# Output of a DFT surrogate (not first-principles results)

compound; space group; functional; remark; result
melt-quenched amorphous SiO2-Bi2O3-BaO-WO3 (12.4 mol% Bi2O3, 11.2 mol% BaO and 10.1 mol% WO3, balance SiO2); -; ML-r²SCAN+rVV10; a learned potential made the glass; Young's modulus 51 GPa
crystalline PtSnC2/a-HfO2; -; ML-r2SCAN; "a learned potential made the glass; this method failed a lab check"; effective work function 4.4 eV
I4/mmm Pt2Si(101) on P42/mnm SnO2(101); -; ML-r²SCAN+rVV10 with HSE06 band edges; this method failed a lab check; electron barrier 0.2 eV
AuSe; C2/c; ML-r2SCAN; -; formation energy -0.1 eV/atom